interface between Lu0.9Ho0.1O1.29N0.14 and gallium nitride by ML-r²SCAN with hybrid band edges (remark: a learned potential made the glass; this method failed a lab check; 4f levels left out) => conduction band offset (barrier for electrons) 1.21 eV
amorphous Ca0.6Ga0.4O1.2 on InGaAs2 by ML-r²SCAN with hybrid band edges (remark: a learned potential made the glass; this method failed a lab check) => conduction band offset (barrier for electrons) 1.95 eV
amorphous Er1O0.91N0.39 on GaN by ML-r²SCAN with hybrid band edges (remark: a learned potential made the glass; this method failed a lab check; 4f levels left out) => conduction band offset (barrier for electrons) 0.82 eV
interface between Mg0.6Hf0.4O1.4 and germanium by ML-r²SCAN with hybrid band edges (remark: a learned potential made the glass; this method failed a lab check) => conduction band offset (barrier for electrons) 2.75 eV
interface between yttrium oxide and indium arsenide by ML-r²SCAN with hybrid band edges (remark: a learned potential made the glass; this method failed a lab check) => conduction band offset (barrier for electrons) 3.05 eV
interface between Ta0.7Si0.3O2.35 and InGaAs2 by ML-r²SCAN with hybrid band edges (remark: a learned potential made the glass; this method failed a lab check) => conduction band offset (barrier for electrons) 2.22 eV
amorphous La0.5Si0.5O1.5P0.17 on GaN by ML-r²SCAN with hybrid band edges (remark: a learned potential made the glass; this method failed a lab check) => conduction band offset (barrier for electrons) 2.83 eV
amorphous Ta0.9Ge0.1O1.55 on GaN by ML-r²SCAN with hybrid band edges (remark: a learned potential made the glass; this method failed a lab check) => conduction band offset (barrier for electrons) 1.14 eV